Values estimated by a neural network for possibly hypothetical materials

[ML-r²SCAN] manganese tin germanide Mn3SnGe2 in No. 191: plasma frequency = 3.5 eV
[ML-r²SCAN] Al3GaCoSb3Pd5 in No. 47: plasma frequency = 4.5 eV